| crystal | space group | system | theory | remark | result |
|---|---|---|---|---|---|
| P213 RuSi(100) on I-42d CuAlS2(101) | - | - | ML-r²SCAN+rVV10 with HSE06 band edges | - | ΔE_v (film relative to the substrate) 1.0 eV |
| β-(In0.25Ga0.75)2O3/β-AlIn0.5Ga0.5O3, coherently strained to (001)-oriented β-Al0.75Ga1.25O3 | - | - | an ML model of a dielectric-dependent hybrid with spin–orbit coupling | this method failed a lab check | ΔE_c (second layer relative to the first layer) 0.5 eV |
| AlGaN (75% Al)/In0.3125Al0.25Ga0.4375N, coherently strained to (0001)-oriented GaN | - | - | ML-HSE06 with spin–orbit coupling | this method failed a lab check | ΔE_c (second layer relative to the first layer) -1.4 eV |
| KAcN2H2 | R-3m | at 300 K | ML-DFT-r2SCAN | - | isotopically pure κ_ph 3 W/m·K |
| Cu2Al2TeSe3 | C2 | - | ML-DFT-r2SCAN | - | E_f -0.7 eV per atom |
| amorphous silicon boron oxynitride (B/(Si+B) = 0.24, N/(N+O) = 0.7) | - | - | ML-r²SCAN with HSE06's shift | a learned potential made the glass; this method failed a lab check | predicted band gap energy by the Tauc method 4.7 eV |
| a-In0.64Zn0.23Sn0.1La0.03O1.435 | - | - | ML-r²SCAN+rVV10 | a learned potential made the glass | formation energy per atom (E_form) -1.8 eV per atom |
| orthorhombic perovskite NaMgF3(010)/β-Ba2TiO4(010) | - | - | ML-r²SCAN+rVV10 | this method failed a lab check | separation work 1.0 J/m2 |
| AuPb3 on InP(001) | - | - | ML-DFT-r2SCAN | - | areal energy density of the interface 0.6 J/m2 |
| Rh(001) on TiC(110) (rock salt structure) | - | - | ML-r²SCAN+rVV10 | this method failed a lab check | ideal work of separation (W_sep) 5.4 J/m2 |
| tetragonal WSi2(001)/cubic Ar(100) interface | - | - | ML-r²SCAN+rVV10 with HSE06 band edges | this method failed a lab check | electron Schottky barrier 4.1 eV |
| K2BeSiS4 | Fddd | neutral vacant sulfur site, in the sulfur-rich limit | ML-r²SCAN+rVV10 | - | ΔE_f 3.1 eV |